ML-r2SCAN with HSE06's shift gives glassy B2O3-Nb2O5 (molar ratio 79:21) (remark: a learned potential made the glass; this method failed a lab check) an estimated Tauc optical gap of 4.75 eV.